AsP2 (Cmce, no. 64) was studied in ML-r2SCAN+rVV10, where its formation enthalpy equals 0.1 eV per atom.